Machine-learning estimates, not calculations

With ML-predicted r2SCAN+rVV10, we obtain for Fm-3m CaF2(111) on I4/mmm Sr2ZnN2(001) a separation work of 0.43 J/m².
With ML-predicted r2SCAN+rVV10, we obtain for YPt₂(110) covered by NdPt₂(110) a separation work of 3.91 J/m².
With ML-predicted r2SCAN+rVV10, we obtain for Sr₄As₂O(101) covered by AlPO₄(0001) a separation work of 2 J/m².
With ML-predicted r2SCAN+rVV10, we obtain for Bi₂GeTe₄(0001) covered by TiSi₂(010) (Fddd) (remark: this method failed a lab check: work of separation) a separation work of 0.85 J/m².
Calculations on InGaSb₂(100) [zincblende (110)] covered by AgInO₂(01-12) with ML-predicted r2SCAN+rVV10 yield a separation work of 0.64 J/m².
Calculations on ZrMo₂O₈(001) covered by SiGe(110) with ML-predicted r2SCAN+rVV10 yield a separation work of 0.95 J/m².
With ML-predicted r2SCAN+rVV10, we obtain for Ba₂BiSbO₆(0001) covered by AlN(0001)A a separation work of 2.52 J/m².
Calculations on SrHfO₃(101) covered by CuAu₃(100) with ML-predicted r2SCAN+rVV10 (remark: this method failed a lab check: work of separation) yield a separation work of 1.44 J/m².
With ML-predicted r2SCAN+rVV10, we obtain for SrTiO₃(110) covered by Ba₂NF(10-14) a separation work of 1.1 J/m².
With ML-predicted r2SCAN+rVV10, we obtain for Si(100) covered by Bi₂TeO₅(100) a separation work of 1.57 J/m².
With ML-predicted r2SCAN+rVV10, we obtain for Ca(111)/AlF₃(11−20) (remark: this method failed a lab check: a work of adhesion's change between two substrates) an ideal work of separation (W_sep) of 0.89 J/m².
Calculations on P42/mnm GeO2(101) on R-3m Ca2AsI(0001) with ML-predicted r2SCAN+rVV10 yield a separation work of 0.31 J/m².